Predictions of a model fitted to DFT for materials that may not exist.

ML-DFT-r2SCAN gives amorphous Fe₈₁B₁₅Zr₄ (remark: a learned potential made the glass; the modulus is about 15% above a fully relaxed glass's) an E-modulus of 156 GPa.

ML-r²SCAN+rVV10 gives amorphous Al69Si23Sr8 oxide (remark: a learned potential made the glass) an E-modulus of 113 GPa.